Surrogate-model predictions

ML-r2SCAN+rVV10 run on hexagonal CuS(0001) with an orthorhombic ZrSi(001) overlayer finished: work of separation = 2.21 J/m²
ML-r2SCAN+rVV10 run on orthorhombic ScGe(111) with a MAX-phase Ti₂GaN(0001) overlayer finished: work of separation = 3.34 J/m²